ML-HSE06 hybrid DFT gives S-site N in Cd$_2$ZnSe$_2$S (space group No. 36) (remark: further charges may be stable) an acceptor ionization energy (0/-) of 0.24 eV.

ML-r²SCAN+rVV10 with HSE06 band edges gives Te on Co's site in CoFe2Te3 (space group Imm2) (in the growth that favours it most) (remark: further charges may be stable) a defect formation energy E^f for a mid-gap Fermi level of 1.74 eV.

ML-r2SCAN meta-GGA gives the (102) surface of Y3Zn7Ga4 (space group C2/m) a surface energy per unit area of 1.24 J/m2.

ML-r2SCAN meta-GGA gives RuPd$_3$ (space group No. 191) a direction-averaged coefficient of linear thermal expansion (CLTE) at 300 K of 11.2 10⁻⁶/K.

ML-r2SCAN meta-GGA predicts that a-Al$_2$O$_3$ with a V$_3$Au overlayer (remark: a learned potential made the glass; this method failed a lab check) has an EWF of 4.15 eV.

ML-r2SCAN meta-GGA gives the interface between TaRu and AlGaAs$_2$(110) an interface energy of 0.61 J/m2.

an ML model of a learned potential gives amorphous S62Sc38 oxide a density of 3.10 g/cm3.

ML-r2SCAN meta-GGA predicts that amorphous Ni61As33P6 (remark: a learned potential made the glass; the modulus is about 15% above a fully relaxed glass's) has a modulus of elasticity of 81 GPa.

ML-r²SCAN+U predicts that TaTiMoRhO$_8$ (space group No. 5) has a ΔH$_f$ of -2.45 eV per atom.

an ML model of a learned potential gives As$_{48}$Te$_{39}$Sb$_8$Se$_5$ glass a density of 5.31 g/cm3.

ML-HSE06 with spin-orbit coupling where it matters, averaged at 300 K, over all directions predicts that Li$_3$HgZn$_2$In$_3$S$_9$ (space group No. 8) (carriers: holes) has a direction-averaged hole mass from HSE06 of 0.95 mₑ.

ML-r²SCAN+rVV10 with HSE06 band edges predicts that Fe(110) on 4H-structured SiC(11$\bar{2}$0) has a φ$_{Bn}$ of 1.38 eV.

ML-r²SCAN+rVV10 predicts that monolayer GaSe in contact with TiN(100) has a work of separation without relaxation of 0.59 J/m2.

ML-r²SCANh gives ScWN$_3$ (space group No. 9) (remark: without LO-TO splitting) a highest Γ-point phonon frequency of 1015 1/cm.

ML-r²SCAN+U predicts that the (010) face of LiAlV$_2$O$_4$ (space group No. 10) has a surface energy per unit area of 1.40 J/m2.

ML-r²SCAN+rVV10 gives CsLiThS3 (space group Cmcm) a shear modulus μ of 18.2 GPa.